Output of a DFT surrogate for materials that may not exist.

[ML-r²SCAN] Y2OSe2 in P321: ε_elec from r2SCAN = 6.3